| formula | space group | method | energy of formation [eV per atom] |
|---|---|---|---|
| Nd₃MoO₇ | P2₁2₁2₁, no. 19 | ML-r2SCAN meta-GGA | -3.2 |